cubic Tc-V-In compound Tc₂VIn (Fm-3m, #225) / ML-r2SCAN / rms band velocity at the Fermi level: 3.83 ×10⁵ m/s
hexagonal KSc₂V₈CoSi₈ (P-62m, #189) / ML-r2SCAN / rms band velocity at the Fermi level: 1.94 ×10⁵ m/s
tetragonal Sr-Pd-Ga-Al compound Sr₂PdGa₃Al₄ (P-4m2, #115) / ML-r2SCAN / rms band velocity at the Fermi level: 6.67 ×10⁵ m/s
La2Cu2SnSr (P-6m2) / ML-r2SCAN / rms band velocity at the Fermi level: 3.23 ×10⁵ m/s
orthorhombic Sc-Ni-Pt compound Sc₂Ni₃Pt₃ (Pmmm, #47) / ML-r2SCAN / rms band velocity at the Fermi level: 3.87 ×10⁵ m/s
orthorhombic La-Ag-Al compound La₂Ag₃Al₉ (Cmcm, #63) / ML-r2SCAN / rms band velocity at the Fermi level: 4.42 ×10⁵ m/s
rhombohedral Ba-Cu compound Ba₃Cu₂ (R-3, #148) / ML-r2SCAN / rms band velocity at the Fermi level: 2.38 ×10⁵ m/s
monoclinic calcium zirconium silicide Ca₃Zr₈Si₃ (C2/m, #12) / ML-r2SCAN / rms band velocity at the Fermi level: 2.15 ×10⁵ m/s
tetragonal Sr₂Mn₂CSb₂ (I4/mmm, #139) / ML-r2SCAN / rms band velocity at the Fermi level: 2.64 ×10⁵ m/s
rhombohedral copper indium tin telluride CuIn₄SnTe₈ (R3m, #160) / ML-r2SCAN / rms band velocity at the Fermi level: 4.54 ×10⁵ m/s
monoclinic Th₃Zr₃CN₅ (Cm, #8) / ML-r2SCAN / rms band velocity at the Fermi level: 6.03 ×10⁵ m/s
tetragonal Sc-Pt-Sr compound Sc₂PtSr₂ (P4/mbm, #127) / ML-r2SCAN / rms band velocity at the Fermi level: 2.29 ×10⁵ m/s
monoclinic Ni₈GeC₂ (C2/m, #12) / ML-r2SCAN / rms band velocity at the Fermi level: 2.60 ×10⁵ m/s
monoclinic ordered La₂Mg₀.₅Zn₀.₅P (Pm, #6) / ML-r2SCAN+rVV10 / rms band velocity at the Fermi level: 2.38 ×10⁵ m/s
tetragonal Li-Cd-Tl compound Li₃CdTl₂ (P4/mmm, #123) / ML-r2SCAN / rms band velocity at the Fermi level: 12.1 ×10⁵ m/s
orthorhombic Hf-Zn-Al compound Hf₃Zn₂Al (Cmmm, #65) / ML-r2SCAN / rms band velocity at the Fermi level: 3.97 ×10⁵ m/s